Surrogate-model predictions

Task: estimate the ML-r2SCAN+rVV10 result for Fe(110)/TaN-ended ε-Fe2N-structured Ta$_2$N($\bar{1}$2$\bar{1}$1) (remark: this method has passed no lab check, and failed one on pairs that react).
Answer: work of separation 4.18 J/m²

Q: What does ML-r2SCAN+rVV10 give for P63mc CdSe(10-10) on I4/mmm Sr4P2O(101)?
A: The work of separation is 0.88 J/m².

Q: What does ML-r2SCAN+rVV10 give for a film of hexagonal NbN(10$\bar{1}$0) on tetragonal InGaAs$_2$(001) [zincblende (100)] (remark: this method failed a lab check: work of separation)?
A: The work of separation is 0.9 J/m².

Q: What does ML-r2SCAN+rVV10 give for a film of β-Mo$_2$N(001) on hexagonal YGa$_2$(0001)?
A: The work of separation is 2.56 J/m².

Task: estimate the ML-r2SCAN+rVV10 result for Na(110)/X2 oxyorthosilicate-structured Y$_2$SiO$_5$(001) (remark: this method failed a lab check: a work of adhesion's change between two substrates).
Answer: work of separation 0.72 J/m²

Task: estimate the ML-r2SCAN+rVV10 result for Cmcm Pd3S(001) on I-42m Cu2CdGeTe4(110) (remark: this method failed a lab check: work of separation).
Answer: work of separation 1.72 J/m²

Task: estimate the ML-r2SCAN+rVV10 result for Fd-3m Ti2C(110) on P42/nmc ZrO2(001) (remark: this method failed a lab check: work of separation).
Answer: work of separation 2.26 J/m²

Q: What does ML-r2SCAN+rVV10 give for P4/mbm Ta3B2(100) on P63/mmc MnSb(10-11)?
A: The work of separation is 3.37 J/m².

Q: What does ML-r2SCAN+rVV10 give for a film of monoclinic InTaO$_4$(010) on cubic BAs(110)?
A: The work of separation is 1.55 J/m².

Q: What does ML-r2SCAN+rVV10 give for a film of cubic LaCd(111) on cubic Li$_3$Sb(111) (remark: this method failed a lab check: work of separation)?
A: The work of separation is 1.04 J/m².

Task: estimate the ML-r2SCAN+rVV10 result for a film of orthorhombic MgB$_4$(001) on triclinic HfZrO$_4$(110) [baddeleyite (110)].
Answer: work of separation 1.59 J/m²

Q: What does ML-r2SCAN+rVV10 give for a film of orthorhombic MoP$_2$(021) on rock-salt MgO(100) (remark: this method failed a lab check: work of separation)?
A: The work of separation is 0.52 J/m².

Q: What does ML-r2SCAN+rVV10 give for Pm-3m TbMg(111) on Pm-3m VRh3(110)?
A: The work of separation is 4.06 J/m².

Q: What does ML-r2SCAN+rVV10 give for a film of rhombohedral Bi(01$\bar{1}$2) on hexagonal Ti$_2$GaC(0001)?
A: The work of separation is 3.07 J/m².

Q: What does ML-r2SCAN+rVV10 give for Bi(0001)/rock salt-structured BaO(110) (remark: this method failed a lab check: a work of adhesion's change between two substrates)?
A: The work of separation is 0.64 J/m².

Task: estimate the ML-r2SCAN+rVV10 result for a film of cubic Mo$_3$Si(110) on tetragonal V$_8$N(110).
Answer: work of separation 5.4 J/m²